According to ML-r2SCAN, Sc<sub>4</sub>Ni<sub>2</sub>Cu (R-3m) has a Drude plasma frequency of 3.55 eV.
According to ML-r2SCAN, Zr8Sn2C3N3 (P-3m1) has a Drude plasma frequency of 3.41 eV.
At the ML-r2SCAN level, LaYNi<sub>2</sub>P<sub>2</sub> (P-3m1) shows a Drude plasma frequency of 3.16 eV.
At the ML-r2SCAN level, YAu<sub>2</sub>In (P-4m2) shows a Drude plasma frequency of 5.67 eV.
According to ML-r2SCAN, Mg<sub>2</sub>Ag<sub>5</sub>Al (Pbam) has a Drude plasma frequency of 7.28 eV.
According to ML-r2SCAN, La<sub>6</sub>TaRh<sub>2</sub>Pd (R3) has a Drude plasma frequency of 2.03 eV.
According to ML-r2SCAN, AuSiGa<sub>4</sub> (C2/m) has a Drude plasma frequency of 6.35 eV.
At the ML-r2SCAN level, MgLa<sub>2</sub>Sn<sub>3</sub> (P4/mmm) shows a Drude plasma frequency of 4.29 eV.